Task: estimate the ML-r2SCAN+rVV10 result for ordered Rb<sub>2</sub>Te<sub>0.8</sub>S<sub>0.2</sub> [No. 87] (300 K).
Answer: κ<sub>lat</sub> (c axis) 1.0 W/m-K

Q: What does ML-r²SCAN give for Te(SO<sub>4</sub>)<sub>2</sub> [No. 62] (300 K)?
A: The κ<sub>lat</sub> (c axis) is 1.3 W/m-K.

Q: What does ML-r2SCAN+U+rVV10 give for CsCdFeI<sub>5</sub> [No. 160] (300 K)?
A: The κ<sub>lat</sub> (c axis) is 0.31 W/m-K.

Task: estimate the ML-r²SCAN result for CuAcMo<sub>2</sub>O<sub>8</sub> [No. 119] (300 K).
Answer: κ<sub>lat</sub> (c axis) 1.4 W/m-K

Q: What does ML-r2SCAN+rVV10 give for Ba<sub>2</sub>GeTe<sub>2</sub>S<sub>2</sub> [No. 11] (300 K)?
A: The κ<sub>lat</sub> (c axis) is 1.2 W/m-K.

Q: What does ML-r²SCAN give for Ca<sub>3</sub>YO<sub>3</sub>Cl<sub>3</sub> [No. 8] (300 K)?
A: The κ<sub>lat</sub> (c axis) is 1.2 W/m-K.

Q: What does ML-r2SCAN+U give for Ba<sub>2</sub>FeScO<sub>6</sub> [No. 186] (300 K)?
A: The κ<sub>lat</sub> (c axis) is 5 W/m-K.

Q: What does ML-r²SCAN give for Cs<sub>2</sub>MnSiS<sub>4</sub> [No. 121] (300 K)?
A: The κ<sub>lat</sub> (c axis) is 1.5 W/m-K.